The following values are all machine-learning estimates of the named functional's results, rather than calculations or measurements. Some random noise has been added.

Density functional theory with ML-predicted HSE06 puts the defect-pair binding energy for a pair of adjacent defects in germanium comprising the Ag_Ge substitutional defect and an extra Na atom between lattice sites (remark: all defects neutral) at 1.2 eV.
Going by ML-predicted HSE06, the binding energy (energy released when two neutral defects form a neutral pair) for Se substituting for Si paired with one W atom in an interstitial position at nearest-neighbour distance in silicon should be 0.6 eV.
Entry for a defect pair in Ge with a vacant lattice site next to a substitutional Hf atom (remark: all defects neutral): ML-predicted HSE06 pair binding energy = 2.59 eV.
Note that the ML-predicted HSE06 binding energy (neutral pair relative to its separate neutral parts, positive if bound) for interstitial Sc paired with substitutional Au on the Ge site at nearest-neighbour distance in SiGe, ordered as zinc blende (the real alloy is random) is about 2.28 eV.
System: the complex formed when the S_i defect joins a vacant site bordered by four Se in substitutional positions in Si; functional: ML-predicted HSE06; trap binding energy (last interstitial only, all species neutral, positive if trapped): 1.1 eV.
In this work, the neutral-interstitial binding energy for a vacancy whose nearest neighbours include four As in Si (Fd-3m) with an extra Ni atom between lattice sites attached at the ML-predicted HSE06 level is 1.8 eV.
With exchange and correlation described by ML-predicted HSE06, the defect-defect binding energy for one Fe atom in an interstitial position paired with one Sc atom in place of a host Ge atom at nearest-neighbour distance in SiGe, ordered as zinc blende (the real alloy is random) (remark: all defects neutral) is about 1.9 eV.
The value we adopt for the ML-predicted HSE06 interstitial detachment energy (cost of moving the added interstitial far from the cluster, all species neutral) of interstitial Ru trapped by the Sn2V cluster in germanium is about 2.89 eV.
ML-predicted HSE06 puts the defect-pair binding energy (all species neutral, positive for attraction) for a pair of adjacent defects in SiGe (F-43m) comprising the Ba-on-Si substitution and Na at an interstitial site at 2.2 eV.
In the case of Na occupying one Si site and Cu on the Si sublattice in adjacent positions in the SiGe, ordered as zinc blende (the real alloy is random) lattice, the association energy (energy released on pairing, with all species neutral) from ML-predicted HSE06 is 0.86 eV.
System: a complex of one Ta atom in place of a host Si atom and substitutional Y at nearest-neighbour separation in silicon; functional: ML-predicted HSE06; pair binding energy (neutral charge states, negative if unbound): about 3.9 eV.
The ML-predicted HSE06 prediction for the neutral-pair binding energy of SiGe, ordered as zinc blende (the real alloy is random) with substitutional Pd on the Si site sitting right next to one Zr atom in an interstitial position is about 2.03 eV.
The binding energy that ML-predicted HSE06 assigns to the 1NN complex of a single Co atom replacing Ge with an empty Si lattice site in SiGe, ordered as zinc blende (the real alloy is random) (remark: all defects neutral) is about 1.6 eV.
With ML-predicted HSE06, the total neutral-cluster binding energy for the SnGa3V cluster in Ge (Fd-3m) is 2.7 eV.
The ML-predicted HSE06 data give the association energy (energy released on pairing, with all species neutral) for Si (Fd-3m) containing Sr on a host lattice site and substitutional Ca on the Si site as nearest neighbours as about 2.5 eV.
This section concerns a vacancy whose nearest neighbours include three In and one As in Si (Fd-3m), whose overall cluster binding energy (all species neutral, positive when more stable than the fully separated parts) in ML-predicted HSE06 is 6.5 eV.
Applied to the Ti_Ge substitutional defect in the first coordination shell of a substitutional Mn atom in germanium, ML-predicted HSE06 gives the binding energy (drop in energy from two distant neutral defects to one neutral pair) as 1.7 eV.
The ML-predicted HSE06 prediction for the defect-pair binding energy (all species neutral, positive for attraction) of one Zn atom in an interstitial position paired with As substituting for Si at nearest-neighbour distance in silicon is 0.43 eV.
